# Machine-learning estimates for real and hypothetical materials (not first-principles results)

MnFe<sub>6</sub>Mo [R-3m], (10-10) facet by ML-r2SCAN meta-GGA => work function Φ 4.20 eV